Values estimated by a neural network for real and hypothetical materials (not simulated directly).

When monoclinic La5As2O10Cl in C2/m, no. 12 is calculated with ML-DFT-r2SCAN, the static dielectric constant is 22.
When neutral Va(Ni) in tetragonal NiAuAl2Si2 in P-4m2, no. 115 (Ni-rich) is calculated with ML-DFT-r2SCAN, the formation enthalpy is 2.2 eV.
We ran ML-HSE06 + SOC on a Zn0.9375Mg0.0625S0.6875Te0.3125/Al0.8125Ga0.1875As0.875P0.125 heterostructure, (001) orientation, at the in-plane lattice constant of Ge (remark: this method failed a lab check) and found that its conduction band step from the first layer to the second layer is 0.1 eV.
When rhombohedral Zr7TiCoPd8Ge8 in R3m, no. 160 is calculated with ML-DFT-r2SCAN, the formation energy from the elements is -0.8 eV atom⁻¹.
We ran ML-r2SCAN+U on rhombohedral CaF3 in R-3, no. 148 and found that its me* is 11 m_0.
When a (113)-oriented surface of tetragonal Zn9Sn3Pt6Au in P4/mmm, no. 123 is calculated with ML-DFT-PBEsol, the vacuum work function is 4.6 eV.
We ran ML-DFT-r2SCAN on tetragonal BeFe2Cu3Ag3Pb3S12 in I-4, no. 82 and found that its estimated band-gap energy is 0.0 eV.
We ran ML-r2SCAN+rVV10 with HSE06 band edges on Pt(100) (Fm-3m)/La2Hf2O7(110) (Fd-3m) (remark: this method failed a lab check) and found that its Schottky barrier to the conduction band is 3.1 eV.
When NbSi3 on amorphous ZrO2 with 7 O/nm² between them is calculated with ML-DFT-r2SCAN (remark: a learned potential made the glass), the unrelaxed work of adhesion is 2.8 J/m².
We ran ML-DFT-r2SCAN on monoclinic InAu5Zn6 in Cm, no. 8 and found that its modulus of elasticity in shear is 22 GPa.
When amorphous (La0.74Bi0.26)2O3 is calculated with ML-r2SCAN+rVV10 (remark: a learned potential made the glass), the ΔEf is -3.0 eV atom⁻¹.
When the (114) surface of ScMg2BP in P4/mmm is calculated with ML-r2SCAN+rVV10, the surface formation energy is 0.9 J/m².
We ran ML-r2SCAN+rVV10 on monoclinic H26PbC15S2N6 in C2, no. 5 and found that its estimated band-gap energy is 3.0 eV.
When triclinic BaSi7P10 in P1, no. 1 (at 300 K) is calculated with ML-DFT-r2SCAN, the phonon thermal conductivity of the isotopically pure crystal is 5 W/m·K.
When Fe3Si(110) (Fm-3m)/Al2O3(0001) (R-3c) is calculated with ML-r2SCAN+rVV10 with HSE06 band edges (remark: this method failed a lab check), the Schottky barrier to the conduction band is 4.5 eV.
We ran ML-DFT-r2SCAN on diamond(110) covered by WRh3 and found that its γ_int is 4.3 J/m².
When N-terminated diamond(111) covered by Ta3B4 is calculated with ML-r2SCAN with HSE06 band edges (remark: this method failed a lab check), the Schottky barrier to the conduction band is 1.3 eV.
When monoclinic Zr2TiV4Fe3Pd12 in P21/m, no. 11 is calculated with ML-DFT-r2SCAN, the bulk modulus B is 167 GPa.
When monoclinic Li4BeF6 in Cc, no. 9 (at 300 K) is calculated with ML-DFT-r2SCAN, the phonon thermal conductivity of the isotopically pure crystal is 3.0 W/m·K.
When SiGe(001) covered by LaCu2 is calculated with ML-r2SCAN with HSE06 band edges (remark: this method failed a lab check), the Schottky barrier to the conduction band is 0.4 eV.
We ran ML-DFT-r2SCAN on the (011) surface of Dy3GaSe2 in Immm and found that its vacuum work function is 3.0 eV.
We ran ML-DFT-r2SCAN on a (101)-oriented surface of tetragonal Ca3Sc6Ge4Pd20 in P4/mmm, no. 123 and found that its surface formation energy is 1.3 J/m².
We ran ML-DFT-r2SCAN on tetragonal LaCa2NbN4 in I-42m, no. 121 and found that its estimated band-gap energy is 2.6 eV.
When GaW deposited on a-Al2O3 is calculated with ML-DFT-r2SCAN (remark: a learned potential made the glass; this method failed a lab check), the gate electrode EWF is 4.1 eV.